Estimates only: a machine-learned model predicted what each named method would give, and no value below is a calculation or measurement. Some random noise has been added.

Method: ML-predicted HSE; property: binding energy (positive if they attract) (between neutral defects); structure: a vacancy of Si next to interstitial Mn in 3C-SiC (F-43m); value: 8.4 eV.
For Ag(111) on LaAlO<sub>3</sub>(10-14) with 2.5 atoms/nm² of N between them (remark: this method failed a lab check: a work of adhesion's change between two substrates), the work of separation after relaxation at the ML-predicted r²SCAN+rVV10 level of theory is 1.4 J/m².
ML-predicted HSE puts the binding energy (positive if they attract) (between neutral defects) for a substitutional magnesium dopant adjacent to a substitutional oxygen dopant in elemental silicon at 3.2 eV.
Question: For W-site Mn next to S-site As in tungstenite (WS2) (P63/mmc), what is the binding energy (positive if they attract) (between neutral defects) in ML-predicted HSE? Answer: 0.8 eV.
The ML-predicted r²SCAN+rVV10 interfacial work of separation (both surfaces relaxed, impurity retained by the one that binds it more strongly) for an interface holding an amount of H equivalent to 0.90 ML between Pb(111) and RuB<sub>2</sub>(110) (remark: this method has passed no lab check, and failed one on pairs that react) is 0.84 J/m².
Q: What is the ML-predicted HSE binding energy (positive if they attract) (between neutral defects) for Na_i–N_O in InGaZnO4 (P2/m, No. 10, atomically ordered alloy)? A: 2.6 eV.
Within ML-predicted r²SCAN, the energy of segregation (dopant at the optimal interface site minus dopant in the semiconductor) for one Fe atom in an interstitial position at the junction of Zn and Si(100) (remark: an idealized interface) comes to -1.0 eV.
Question: For Cr(110) on Ti-ended Ti<sub>5</sub>Si<sub>3</sub>(0001) with a sheet density of 9.8e14 N atoms per cm² trapped beneath the film (remark: not checked against measurements), what is the film-substrate work of separation (including relaxation, with the impurity remaining on the surface where it is more stable) in ML-predicted r²SCAN? Answer: about 3.3 J/m².
Turning to In on La's site next to P on La's site in rhombohedral LaAlO3 (R-3c), the ML-predicted HSE association energy (positive if bound) for neutral pair from neutral constituents amounts to about 1.19 eV.
Question: For the Br_Ge-Zr_Ge complex in α-Ge, what is the binding energy of the complex (isolated defects minus complex) for neutral pair from neutral constituents in ML-predicted HSE? Answer: 1.95 eV.
Estimated association energy (neutral pair from neutral constituents, positive means attraction) for Au incorporated on the Ge sublattice paired with Y incorporated on the Ge sublattice (Au_Ge–Y_Ge) in zinc-blende Si₀.₅Ge₀.₅ (atomically ordered alloy) (ML-predicted HSE): 1.1 eV.
For the relaxed work of separation (cost per unit area of detaching the film, with the impurity on the more favourable face) of Sb(0001) on W<sub>2</sub>C(111) with 2.0 B atoms per square nanometre trapped beneath the film (remark: this method has passed no lab check, and failed one on pairs that react), ML-predicted r²SCAN+rVV10 yields about 1.6 J/m².
